| crystal | space group | theory | mean sound speed [km/s] |
|---|---|---|---|
| Nb2MgSb2O11 | P1 | ML-r²SCAN | 4.31 |
| Gd3WB7 | P3m1 | ML-r²SCAN | 4.36 |
| PdNiCaSi2 | I-4m2 | ML-r²SCAN | 3.51 |
| CaMn3P4O14 | P2_1/c | ML-r2SCAN+U | 4.02 |
| Pd5Te2 | C2/c | ML-r²SCAN | 1.67 |
| In4Ge3O12 | P1 | ML-r²SCAN | 3.43 |
| ScInPtSe | P4/mmm | ML-r2SCAN+rVV10 | 2.08 |
| InPtCrSc | F-43m | ML-r²SCAN | 2.57 |
| Ru3NbZr2 | Cmmm | ML-r²SCAN | 3.16 |
| RuTa3Zr4 | I4/mmm | ML-r²SCAN | 2.31 |
| PtNi6CoMg8 | Immm | ML-r²SCAN | 3.48 |
| MgGa2AuLa | Imm2 | ML-r²SCAN | 2.57 |
| Sr4SbPO | I4mm | ML-r2SCAN+rVV10 | 3.01 |
| Y2LaSi4 | Immm | ML-r²SCAN | 3.95 |
| GaMo10P9 | Cmmm | ML-r²SCAN | 4.14 |
| Cr2ScB6 | P6/mmm | ML-r²SCAN | 7.23 |
| TiAlScO5 | Cm | ML-r²SCAN | 5.32 |
| OCuIn2 | Cmcm | ML-r²SCAN | 2.15 |
| Lu6Mg6O17 | Pnnm | ML-r²SCAN | 3.71 |
| InMn2Ti | Cmcm | ML-r²SCAN | 2.96 |
| Zn2Ti5 | C2/m | ML-r²SCAN | 3.27 |
| Zn4Mn2Sc3 | C2/m | ML-r²SCAN | 3.23 |
| Ca4Sc9Zn7Cu9 | Pbam | ML-r²SCAN | 2.90 |
| In2Au2SrBa | P-3m1 | ML-r²SCAN | 1.44 |